Compound	Space group	System	Functional	Remark	Result
amorphous Si0.58Hf0.42OxNy (N/(N+O) = 0.5)	-	-	ML-r²SCAN+rVV10	a learned potential made the glass	density 5.94 g/cm³
N1 Nd3 O14 Pb1 Sn3	No. 4	-	ML-DFT-r2SCAN	-	mean lattice thermal conductivity with one isotope of each element at 300 K by the Boltzmann equation in r2SCAN 1.47 W/(m K)
Ag2 S2 Sr1 (100)	No. 62	from the bulk band edges	ML-DFT-r2SCAN	-	ionization potential 4.37 eV
LiAsSeS	Cc	-	ML-DFT-r2SCAN	-	electronic permittivity by r2SCAN 9.0
Pt3Sn(111)–monolayer MoSi2N4 interface	-	-	ML-r²SCAN+rVV10 with HSE06 band edges	this method failed a lab check	electron barrier 0.95 eV
Mg2PdGa3	P63/mmc	(10-11) surface	ML-DFT-r2SCAN	-	work function 3.96 eV
K4MgP2	R-3m	-	ML-DFT-HSE06	-	estimated band gap 1.41 eV
Hf2SiAsO2 (2L)	-	-	ML-r²SCAN+rVV10	this method failed a lab check	work of separation 0.413 J/m²
Ba2 Fe1 La6 O12	No. 148	barium–iron anti-site defect pair, charge: 0	ML-DFT-r2SCAN	-	energy to exchange two nearby atoms 1.86 eV
Cs1 H4 N1 O3 S6	No. 14	vacancy on the N sublattice	ML-DD-RSH-CAM	further charges may be stable	transition level above valence band (+1/0) 2.50 eV
ordered In0.8Ga0.2N	No. 4	Mg-for-Ga substitution	ML-DFT-HSE06	further charges may be stable	transition level above valence band (+1/0) 0.01 eV
F8 O4 Pu3 V3	No. 5	-	ML-r²SCAN+U	-	hole mass 21.4 m_e
ScCu2Ga on AlGaN2(10-10)	-	-	ML-DFT-r2SCAN	-	interface energy 0.00 J/m²
I6 Li2 Rb1 Y1	No. 146	-	ML-r²SCAN+rVV10	-	shear modulus 6.4 GPa
Cl3 La1 O1 Y3	No. 160	-	ML-r²SCAN+rVV10	-	estimated band gap 0.00 eV
ordered Sn0.75Ge0.25Se	No. 6	F-for-Se substitution	ML-r²SCAN+rVV10 with HSE06 band edges	further charges may be stable	transition level above valence band (0/-1) 0.90 eV